| Compound | Space group | System | Method | Remark | Result |
|---|---|---|---|---|---|
| orthorhombic Ge6 Hf1 Ti2 | C222 | - | ML-DFT-r2SCAN | - | bulk modulus −V(∂P/∂V) 124 GPa |
| monoclinic Ag1 Ga1 Mg1 Se3 | Cm | - | ML-r2SCAN+rVV10 | - | Debye temp. 209 K |
| tetragonal ordered Zr0.75Ti0.25O2 | I-42m | - | ML-r2SCAN shifted to the HSE06 gap | - | V-number 35 |
| orthorhombic Ca2 Mn1 | Pnma | - | ML-DFT-r2SCAN | - | bulk modulus −V(∂P/∂V) 24 GPa |
| amorphous Sn35In31Ge18Zr16 oxide | - | - | ML-r2SCAN+rVV10 | a learned potential made the glass | average cation coordination 5.7 |
| monoclinic Ba1 La1 Sb2 Se6 | P21/c | - | ML-r2SCAN+rVV10 | - | estimated Eg^dir 1.1 eV |
| V2Cu2SiGe | P21/c | - | ML-DFT-r2SCAN | - | visible light transmittance of a 10 nm film 23 % |
| Ag2NbO3 | Pma2 | neutral O vacancy, O-rich | ML-DFT-r2SCAN | - | unrelaxed defect formation energy 4.8 eV |